ML-r²SCAN predicts that Ag6 Au17 Fe1 [No. 189] has an estimated band gap of 0.00 eV.
ML-r²SCAN predicts that Ag1 Ir1 Sc1 Y1 [No. 216] has an estimated band gap of 0.00 eV.